Y3ScO6 (space group R-3) by ML-GW (G0W0@r2SCAN) → estimated band-gap energy 6.9 eV
YbZn (space group Cmcm) by ML-r2SCAN meta-GGA → intrinsic resistivity at 300 K 20 μΩ-cm